Machine-learning estimates, not calculations

With surrogate HSE06, we obtain for the molybdenum–beryllium complex (Mo_Hf–Be_i) in monoclinic HfO2 (P2_1/c) (remark: shallow levels aren't counted) a transition level ε(3+/2+) measured from the VBM of 2.69 eV.